Surrogate-model predictions

1. A-type La2O3, O_i–S_O center: estimated HSE06 (remark: shallow levels aren't counted) transition level ε(4+/2+) measured from the VBM 1.76 eV
2. sphalerite ZnSe, V_Se–Sr_Zn center: ML-predicted HSE06 binding energy of the complex (> 0 is attractive) for Sr_Zn^× + V_Se′′ → (Sr_Zn–V_Se)′′ 0.86 eV